Predictions of a model fitted to DFT for possibly hypothetical materials:

GdMg6Zr2Zn6Rh in C2/m, no. 12 by ML-r2SCAN => compression modulus 74 GPa
In3Ga3As2P4 in I-42d, no. 122 by ML-r2SCAN => compression modulus 73 GPa
Sr8FeCd2N8 (strontium iron cadmium nitride) in C2/m, no. 12 by ML-r2SCAN => compression modulus 60 GPa
TiRh3Al2 in P4/mmm by ML-r2SCAN => compression modulus 212 GPa
TlAlAs2S5 in P1, no. 1 by ML-r2SCAN => compression modulus 17.3 GPa
RbTl2BSe3 in P21/m by ML-r2SCAN+rVV10 => compression modulus 19.4 GPa
RbMo3Te3 in P63/m by ML-r2SCAN+rVV10 => compression modulus 34.5 GPa
intermetallic HfRh2Pd in P4/mmm, no. 123 by ML-r2SCAN => compression modulus 224 GPa
intermetallic Sc2GaPd7Au2 in C2/m, no. 12 by ML-r2SCAN+rVV10 => compression modulus 165 GPa
intermetallic Sc20In10Sn2Ir3 in Immm, no. 71 by ML-r2SCAN => compression modulus 81 GPa
Rh5AlSb in P4/mmm by ML-r2SCAN => compression modulus 203 GPa
Hf4ZrC4 (hafnium zirconium carbide) in Cm, no. 8 by ML-r2SCAN => compression modulus 199 GPa
LaMg2NbN4 in P3121 by ML-r2SCAN => compression modulus 114 GPa
intermetallic TiCuCd2 in I4/mmm, no. 139 by ML-r2SCAN => compression modulus 99 GPa
La4CoPd11 in Cmmm by ML-r2SCAN => compression modulus 116 GPa
intermetallic CrAl2 in I41/amd, no. 141 by ML-r2SCAN => compression modulus 100 GPa
AgCuPd2F8 (silver copper palladium fluoride) in P-1, no. 2 by ML-r2SCAN => compression modulus 56 GPa
NaErIn4Ni9Au in P4/mbm by ML-r2SCAN => compression modulus 121 GPa
Ta3V2B6 in Cmmm by ML-r2SCAN => compression modulus 298 GPa
Sc2Ti2N4H in P-6m2, no. 187 by ML-r2SCAN+rVV10 => compression modulus 220 GPa
TlAlSi (thallium aluminum silicide) in P-3m1, no. 164 by ML-r2SCAN => compression modulus 40.3 GPa
AlB2-type uranium diboride by ML-r2SCAN => compression modulus 212 GPa
In6CuTe3S4 in P2/c, no. 13 by ML-r2SCAN+rVV10 => compression modulus 36.9 GPa
Dy5TaZn3NiW in Imm2 by ML-r2SCAN => compression modulus 82 GPa